| Compound | Space group | Case | Functional | Remark | Result |
|---|---|---|---|---|---|
| CsV(SO4)2 | C2/m | - | ML-r²SCAN+U | without LO-TO splitting | highest zone-center phonon frequency 1291 cm⁻¹ |
| BeHgGe2As4 | P-1 | temperature: 300 | ML-r2SCAN meta-GGA | - | mean lattice thermal conductivity with one isotope of each element at 300 K by the Boltzmann equation in r2SCAN 6 W/(m K) |
| glassy Zr18.4Nb12.8O68.8 | - | - | ML-r²SCAN+rVV10 | a learned potential made the glass | density 5.1 g/cm³ |
| CuCrP2S6(112) slab | P2_1/c | - | ML-r²SCAN+rVV10 | - | ionization potential 6.0 eV |